Estimates from a network trained on simulations for materials that may not exist

Calculations on orthorhombic Ge₂Nd₂O₁₆SSi₅ [Pbca] (temp. 300 K) with ML-r2SCAN yield a monoisotopic lattice thermal conductivity of 2.19 W/(m K).
Calculations on amorphous Ge₀.₆₅As₀.₃₅ with ML-r²SCAN+rVV10 (remark: a learned potential made the glass) yield a density of 5.18 g/cm³.
Calculations on Co at infinite dilution in hexagonal carbon [P6₃/mmc] with ML-r²SCAN+rVV10 yield a heat of solution with respect to the pure elemental solute of 5.32 eV.
Calculations on orthorhombic As₃CsK [Fmmm] with ML-HSE06 yield an estimated band gap of 0.87 eV.